# A fitted model's guesses (not simulated directly)

amorphous Ta67H25N8 at 1.426 g/cm³
functional: ML-r²SCAN+rVV10
remark: a learned potential made the glass
tensile modulus: 131 GPa

AuCa on an a-ZrO$_{2}$ substrate, with 2 interfacial O atoms per nm²
functional: ML-DFT-r2SCAN
remark: a learned potential made the glass; this method failed a lab check
WF_eff: 3.6 eV

Pt$_{3}$TiC$_{4}$ [#221], (310) face
functional: ML-RPBE
OH adsorption energy using the revised PBE functional of Hammer, Hansen and Nørskov: -0.3 eV

Rh(001) on TaB(101) (CrB structure)
functional: ML-r²SCAN+rVV10
remark: this method failed a lab check
reversible work per unit area to separate the interface into two free surfaces: 5.3 J m⁻²

amorphous Al49Y23Si18B10 oxynitride with 32% N
functional: ML-r²SCAN with HSE06's shift
remark: a learned potential made the glass; this method failed a lab check
predicted Tauc optical gap: 4.7 eV

TaNbFeRh9 [P-1]
functional: ML-DFT-r2SCAN
predicted bandgap: 0.0 eV

barium zinc oxysulfide (BaZnOS) [#63]
functional: ML-DFT-r2SCAN
remark: without LO-TO splitting
highest-frequency Γ mode without LO–TO splitting: 601 cm^-1

a-ZrO$_{0.615}$N$_{0.923}$
functional: ML-r²SCAN+rVV10
remark: a learned potential made the glass
material density: 5.6 g/cc

LiScTiO$_{4}$ [#91]
functional: ML-DFT-r2SCAN
effective mass of electrons: 2.7 mₑ

CoNb$_{2}$Se$_{4}$S$_{2}$ [#12]
functional: ML-r²SCAN+rVV10
shear modulus G: 24 GPa

crystalline Ru on an a-HfSiO$_{4}$ substrate, with 7 interfacial O atoms per nm²
functional: ML-DFT-r2SCAN
remark: a learned potential made the glass
work of separation W$_{sep}$ without relaxation: 0.7 J m⁻²

ZnGa$_{2}$BAs$_{3}$ [#44]
functional: ML-HSE06 with spin-orbit coupling where it matters, over all directions
effective mass of electrons: 0.21 mₑ

Hf$_{3}$Ti$_{12}$Co$_{4}$Si$_{7}$ [#8]
functional: ML-DFT-r2SCAN
intraband plasma frequency: 1.6 eV

ErNiSn$_{4}$ [#99]
functional: ML-DFT-r2SCAN
resistivity ρ at 300 K: 22 μΩ cm

Sc3Ga5S12 [P21/m], (010) surface
functional: ML-DFT-r2SCAN
ionization potential: 6.3 eV

BiVO4 [I41/amd], Sn on Bi's site, in the growth that favours it most
functional: ML-r²SCAN with HSE06 band edges
remark: further charges may be stable
formation energy with the Fermi level at midgap: 1.1 eV